Surrogate-model predictions

With estimated r2SCAN+rVV10, we obtain for B2 VTc(110) on top of orthorhombic HfSi2(010) an interfacial work of separation of 4.83 J/m^2.
With estimated r2SCAN+rVV10, we obtain for P-3m1 Hf2N2S(01-11) on P-3m1 ZrS2(0001) an interfacial work of separation of 0.37 J/m^2.
Calculations on Fm-3m Cu(110) on P4/nmm BaHI(001) with estimated r2SCAN+rVV10 (remark: this method failed a lab check: work of separation) yield an interfacial work of separation of 0.5 J/m^2.
Calculations on P63/mmc Nb2GaC(0001) on P42/n Hf3Ge(100) with estimated r2SCAN+rVV10 yield an interfacial work of separation of 4.07 J/m^2.
With estimated r2SCAN+rVV10, we obtain for L12 CuAu3(110) on top of rhombohedral LaCuO3(01-12) an interfacial work of separation of 2.33 J/m^2.
Calculations on Co(0001) on TaN(10−11) (ε-TaN structure) with estimated r2SCAN+rVV10 (remark: this method has passed no lab check, and failed one on pairs that react) yield an interfacial work of separation of 3.46 J/m^2.
Calculations on tetragonal ZnSnAs2(110) on top of rhombohedral Ba2NF(10-14) with estimated r2SCAN+rVV10 yield an interfacial work of separation of 0.93 J/m^2.
With estimated r2SCAN+rVV10, we obtain for the interface between AgMg(110) and BaSO4(100) (remark: this method failed a lab check: a work of adhesion's change between two substrates) an interfacial work of separation of 0.63 J/m^2.
Calculations on hexagonal AlB2(10-12) on top of rhombohedral B6P(10-11) with estimated r2SCAN+rVV10 (remark: this method failed a lab check: work of separation) yield an interfacial work of separation of 2.72 J/m^2.
Calculations on Sb(0001) on In2O3(11−20) (corundum structure) with estimated r2SCAN+rVV10 (remark: this method failed a lab check: a work of adhesion's change between two substrates) yield an interfacial work of separation of 0.52 J/m^2.
Calculations on cubic MgAu(100) on top of tetragonal CoSn2(100) with estimated r2SCAN+rVV10 yield an interfacial work of separation of 1.84 J/m^2.
Calculations on rhombohedral RbNdS2(10-14) on top of tetragonal InPS4(100) with estimated r2SCAN+rVV10 yield an interfacial work of separation of 0.36 J/m^2.
With estimated r2SCAN+rVV10, we obtain for hexagonal Cd(0001) on top of cubic ScB12(110) an interfacial work of separation of 1.67 J/m^2.
Calculations on hcp Os(10-10) on top of rhombohedral RbHoO2(10-11) with estimated r2SCAN+rVV10 (remark: this method failed a lab check: work of separation) yield an interfacial work of separation of 0.84 J/m^2.
Calculations on Cmcm Nb2B3(010) on Pm-3m HoHg(110) with estimated r2SCAN+rVV10 yield an interfacial work of separation of 3.16 J/m^2.
With estimated r2SCAN+rVV10, we obtain for hexagonal Cd(10-11) on top of tetragonal PrOI(001) (remark: this method failed a lab check: work of separation) an interfacial work of separation of 0.25 J/m^2.
With estimated r2SCAN+rVV10, we obtain for tetragonal V3B2(201) on top of orthorhombic Sc2Te3(001) (remark: this method failed a lab check: work of separation) an interfacial work of separation of 1.79 J/m^2.
Calculations on tetragonal W5Si3(110) on top of tetragonal CdSnP2(110) with estimated r2SCAN+rVV10 (remark: this method failed a lab check: work of separation) yield an interfacial work of separation of 2.76 J/m^2.
Calculations on α-CdP2(010) on top of orthorhombic Cd2GeAs4(001) with estimated r2SCAN+rVV10 yield an interfacial work of separation of 0.39 J/m^2.
With estimated r2SCAN+rVV10, we obtain for CsCl-type NdZn(111) on top of cubic BaF2(111) (remark: this method failed a lab check: work of separation) an interfacial work of separation of 0.74 J/m^2.
With estimated r2SCAN+rVV10, we obtain for cubic ZrMo2(111) on top of tetragonal NiF2(101) (remark: this method failed a lab check: work of separation) an interfacial work of separation of 1.71 J/m^2.
With estimated r2SCAN+rVV10, we obtain for cubic MgAg(110) on top of hexagonal Co(10-10) an interfacial work of separation of 2.66 J/m^2.
Calculations on the interface between Au(001) and Sr2TiO4(001) with estimated r2SCAN+rVV10 (remark: this method failed a lab check: a work of adhesion's change between two substrates) yield an interfacial work of separation of 0.87 J/m^2.
With estimated r2SCAN+rVV10, we obtain for cubic La(111) on top of orthorhombic CaZrO3(100) (remark: this method failed a lab check: work of separation) an interfacial work of separation of 1.69 J/m^2.
Calculations on Y(0001) on Sr-ended SrZrO3(010) (orthorhombic perovskite structure) with estimated r2SCAN+rVV10 (remark: this method failed a lab check: a work of adhesion's change between two substrates) yield an interfacial work of separation of 1.48 J/m^2.
With estimated r2SCAN+rVV10, we obtain for cubic TaIr3(100) on top of fcc Ag(111) an interfacial work of separation of 3.4 J/m^2.
With estimated r2SCAN+rVV10, we obtain for the interface between Sr(111) and Ca-terminated CaTiO3(010) (remark: this method failed a lab check: a work of adhesion's change between two substrates) an interfacial work of separation of 0.71 J/m^2.
Calculations on cubic LaZn(110) on top of monoclinic YTaO4(001) with estimated r2SCAN+rVV10 (remark: this method failed a lab check: work of separation) yield an interfacial work of separation of 1.42 J/m^2.
With estimated r2SCAN+rVV10, we obtain for MAX-phase Ti2AlN(0001) on top of orthorhombic K2PtS2(001) (remark: this method failed a lab check: work of separation) an interfacial work of separation of 0.49 J/m^2.
With estimated r2SCAN+rVV10, we obtain for P63/mmc MoTe2(0001) on R-3m KLaO2(0001) an interfacial work of separation of 0.27 J/m^2.
With estimated r2SCAN+rVV10, we obtain for monoclinic Pd7Se2(100) on top of cubic Fe4N(111) an interfacial work of separation of 3.46 J/m^2.
With estimated r2SCAN+rVV10, we obtain for cubic SnF3(100) on top of cubic CaS(100) an interfacial work of separation of 0.55 J/m^2.